According to ML-r2SCAN, Mg10Sc7TaIr2 [P4/mmm] has a formation energy of -0.24 eV/atom.